Estimated by a model fitted to DFT

Formula & Theory & Remark & Work of separation [J/m²] \\
\hline
Li(100) on a HfMo$_2$(110) substrate & surrogate r²SCAN+rVV10 & - & 2.1 \\
Ti$_2$O(10$\bar{1}$0) on a Li(100) substrate & surrogate r²SCAN+rVV10 & - & 1.91 \\
P63/mmc Ti2InN(0001) on P4/nmm CaHI(001) & surrogate r²SCAN+rVV10 & this method failed a lab check: work of separation & 0.45 \\
LaScO$_3$(100) on a CuBr(110) substrate & surrogate r²SCAN+rVV10 & - & 0.92 \\
NiSi(111) on an YbIn(110) substrate & surrogate r²SCAN+rVV10 & - & 2.67 \\
Pt$_3$Sn(111)/Al$_2$O$_3$(11$\bar{2}$0) (corundum type) interface & surrogate r²SCAN+rVV10 & this method failed a lab check: a work of adhesion's change between two substrates & 0.91 \\
Pca21 CoAsS(120) on R-3m SrCN2(11-20) & surrogate r²SCAN+rVV10 & - & 0.74 \\
NbB$_2$(0001) on a RbI(100) substrate & surrogate r²SCAN+rVV10 & this method failed a lab check: work of separation & 0.47 \\
Mo$_2$C(101) on a ScS(100) substrate & surrogate r²SCAN+rVV10 & - & 2.85 \\
BaNb$_4$O$_6$(001) on a RbTbS$_2$(0001) substrate & surrogate r²SCAN+rVV10 & this method failed a lab check: work of separation & 0.34 \\
I4/mcm Ni2B(211) on Pmmn CrSBr(001) & surrogate r²SCAN+rVV10 & this method failed a lab check: work of separation & 0.37 \\
Pm-3m HfRu(100) on Fd-3m ZnAl2S4(100) & surrogate r²SCAN+rVV10 & this method failed a lab check: work of separation & 2.41 \\
Pmmn CuTe(001) on P4/mcc TaTe4(100) & surrogate r²SCAN+rVV10 & - & 0.25 \\
LaCu$_2$(0001) on a RuO$_2$(100) substrate & surrogate r²SCAN+rVV10 & - & 4.18 \\
Pm-3m TmIn3(100) on P63/mmc NiSb(10-11) & surrogate r²SCAN+rVV10 & - & 2.39 \\
P6/mmm SrPd5(0001) on Fm-3m Au(111) & surrogate r²SCAN+rVV10 & - & 2.78 \\
MoSi$_2$(101) on a MnBi(10$\bar{1}$0) substrate & surrogate r²SCAN+rVV10 & - & 1.61 \\
Pd(111)/ruthenium diboride-structured RuB$_2$(110) interface & surrogate r²SCAN+rVV10 & this method has passed no lab check, and failed one on pairs that react & 4.22 \\
Fe(110)/Ti-terminated 312 MAX-structured Ti$_3$SiC$_2$(0001) interface & surrogate r²SCAN+rVV10 & this method has passed no lab check, and failed one on pairs that react & 4.69 \\
WB(001) on a TiGe$_2$(111) substrate & surrogate r²SCAN+rVV10 & - & 2.55 \\
RhTe(10$\bar{1}$0) on a Cu$_6$Sn$_5$(001) substrate & surrogate r²SCAN+rVV10 & - & 1.26 \\
Ti$_2$O(01$\bar{1}$1) on a Co$_2$Si(101) substrate & surrogate r²SCAN+rVV10 & - & 4.41 \\
Pnma LaGaO3(100) on R-3 MgTiO3(01-12) & surrogate r²SCAN+rVV10 & - & 1.21 \\
LaSe(100) on a NbAs(101) substrate & surrogate r²SCAN+rVV10 & - & 2.06 \\